ScPd3 (110)/HfGeTe4 (010) Schottky contact by ML-r2SCAN+rVV10 with HSE06 band edges (remark: this method failed a lab check) -> Schottky barrier to the conduction band 0.3 eV
Au (100)/BaAgSb (11-20) Schottky contact by ML-r2SCAN+rVV10 with HSE06 band edges (remark: this method failed a lab check) -> Schottky barrier to the conduction band 0.4 eV
SrPd2 (100)/ZnF2 (101) Schottky contact, lattice match 3 by ML-r2SCAN+rVV10 with HSE06 band edges (remark: this method failed a lab check) -> Schottky barrier to the conduction band 0.9 eV
Fm-3m TiN(100) on Cmc21 Si2N2O(100) by ML-r2SCAN+rVV10 with HSE06 band edges (remark: this method failed a lab check) -> Schottky barrier to the conduction band 3.5 eV
Pd (100)/BAs (110) Schottky contact by ML-r2SCAN+rVV10 with HSE06 band edges (remark: this method failed a lab check) -> Schottky barrier to the conduction band 1.4 eV
Ni2Si (101)/SrS (100) Schottky contact by ML-r2SCAN+rVV10 with HSE06 band edges (remark: this method failed a lab check) -> Schottky barrier to the conduction band 1.1 eV
FeB (001)/Y2O2Se (112) (I4/mmm) Schottky contact by ML-r2SCAN+rVV10 with HSE06 band edges (remark: this method failed a lab check) -> Schottky barrier to the conduction band 1.3 eV
Sn (110)/Zr3GeO8 (101) Schottky contact by ML-r2SCAN+rVV10 with HSE06 band edges (remark: this method failed a lab check) -> Schottky barrier to the conduction band 1.9 eV
LaPt2 (111)/CuAlTe2 (001) Schottky contact by ML-r2SCAN+rVV10 with HSE06 band edges (remark: this method failed a lab check) -> Schottky barrier to the conduction band 1.5 eV
Mo2N (001)/Nb2O5 (100) Schottky contact by ML-r2SCAN+rVV10 with HSE06 band edges (remark: this method failed a lab check) -> Schottky barrier to the conduction band 0.4 eV
NiSb2 (010)/ScAlN2 (100) [wurtzite (11-20)] Schottky contact by ML-r2SCAN+rVV10 with HSE06 band edges (remark: this method failed a lab check) -> Schottky barrier to the conduction band 2.1 eV
Ti (10-11)/B6As (01-12) Schottky contact by ML-r2SCAN+rVV10 with HSE06 band edges (remark: this method failed a lab check) -> Schottky barrier to the conduction band 1.0 eV
RuO2 (101)/Ca2Si (100) Schottky contact by ML-r2SCAN+rVV10 with HSE06 band edges (remark: this method failed a lab check) -> Schottky barrier to the conduction band 0.6 eV
P-3m1 Sc2C(01-11) on R-3m RbDyS2(0001) by ML-r2SCAN+rVV10 with HSE06 band edges (remark: this method failed a lab check; 4f levels left out) -> Schottky barrier to the conduction band 2.8 eV
YSe (100)/LaN (100) Schottky contact by ML-r2SCAN+rVV10 with HSE06 band edges (remark: this method failed a lab check) -> Schottky barrier to the conduction band -0.6 eV
TaAs (101)/InGaAs2 (100) [zincblende (110)] Schottky contact, lattice match 2 by ML-r2SCAN+rVV10 with HSE06 band edges (remark: this method failed a lab check) -> Schottky barrier to the conduction band 0.0 eV
Pm-3m CuAu3(110) on Fm-3m RbBr(100) by ML-r2SCAN+rVV10 with HSE06 band edges (remark: this method failed a lab check) -> Schottky barrier to the conduction band 2.1 eV
LiGa (110)/BPO4 (100) Schottky contact by ML-r2SCAN+rVV10 with HSE06 band edges (remark: this method failed a lab check) -> Schottky barrier to the conduction band 2.7 eV
WC (10-10)/K2HgO2 (001) Schottky contact by ML-r2SCAN+rVV10 with HSE06 band edges (remark: this method failed a lab check) -> Schottky barrier to the conduction band 2.6 eV
TiIr3 (100)/ferroelectric orthorhombic HfO2 (100) Schottky contact by ML-r2SCAN+rVV10 with HSE06 band edges (remark: this method failed a lab check) -> Schottky barrier to the conduction band 2.0 eV
ScAl3 (100)/SrO (100) Schottky contact, lattice match 2 by ML-r2SCAN+rVV10 with HSE06 band edges (remark: this method failed a lab check) -> Schottky barrier to the conduction band 0.9 eV
P63/mmc Ti2AlN(0001) on Fm-3m Li2Te(110) by ML-r2SCAN+rVV10 with HSE06 band edges (remark: this method failed a lab check) -> Schottky barrier to the conduction band 0.4 eV
Ru7B3 (11-20)/AgAuF4 (101) Schottky contact by ML-r2SCAN+rVV10 with HSE06 band edges (remark: this method failed a lab check) -> Schottky barrier to the conduction band 1.1 eV
IrO2 (100)/Ba3V2O8 (0001) Schottky contact by ML-r2SCAN+rVV10 with HSE06 band edges (remark: this method failed a lab check) -> Schottky barrier to the conduction band 4.2 eV
Co2Si (100)/K3Sb (0001) Schottky contact by ML-r2SCAN+rVV10 with HSE06 band edges (remark: this method failed a lab check) -> Schottky barrier to the conduction band -0.3 eV
Sr3SnO (110)/monoclinic HfZrO4 (001) [ferroelectric hafnia (100)] Schottky contact by ML-r2SCAN+rVV10 with HSE06 band edges (remark: this method failed a lab check) -> Schottky barrier to the conduction band 0.8 eV
P63/mmc Zn(0001) on R-3c AlF3(01-12) by ML-r2SCAN+rVV10 with HSE06 band edges (remark: this method failed a lab check) -> Schottky barrier to the conduction band 1.3 eV
Pm-3m YZn(100) on Ia-3 Dy2O3(110) by ML-r2SCAN+rVV10 with HSE06 band edges (remark: this method failed a lab check; 4f levels left out) -> Schottky barrier to the conduction band 1.0 eV
Cu (111)/InBr (010) Schottky contact by ML-r2SCAN+rVV10 with HSE06 band edges (remark: this method failed a lab check) -> Schottky barrier to the conduction band 0.6 eV
HoTl (111)/Sr3P4 (110) Schottky contact by ML-r2SCAN+rVV10 with HSE06 band edges (remark: this method failed a lab check; 4f levels left out) -> Schottky barrier to the conduction band 0.3 eV
Ti2O (0001)/AlGaN2 (010) [wurtzite (10-10)] Schottky contact by ML-r2SCAN+rVV10 with HSE06 band edges (remark: this method failed a lab check) -> Schottky barrier to the conduction band 1.7 eV
Cu3Al (100)/AgScO2 (01-12) Schottky contact by ML-r2SCAN+rVV10 with HSE06 band edges (remark: this method failed a lab check) -> Schottky barrier to the conduction band 1.2 eV